| formula | space group | functional | shear modulus [GPa] |
|---|---|---|---|
| Ba2Y3Sn4 | P21/c | ML-r2SCAN | 28.8 |